{"compound": "sodium(110) deposited on carbon(001) (diamond structure)", "method": "ML-r2SCAN+rVV10 with HSE06 band edges", "electron barrier [eV]": 4.00}
{"compound": "interface of Al0.0625In0.9375As with indium phosphide, (001) orientation, at the in-plane lattice constant of GaSb", "method": "ML-HSE06 + spin-orbit coupling", "remark": "this method failed a lab check", "hole barrier from the first layer into the second [eV]": 0.21}
{"compound": "sodium lutetium sulfide (10-11) (R-3m)/bismuth oxyselenide (101) (I4/mmm), lattice match 2", "method": "ML-r2SCAN+rVV10", "remark": "this method failed a lab check", "work of separation [J/m²]": 0.67}
{"compound": "crystalline Zr3Ta/amorphous silica", "method": "ML-DFT (r2SCAN)", "remark": "a learned potential made the glass; this method failed a lab check", "effective work function [eV]": 3.66}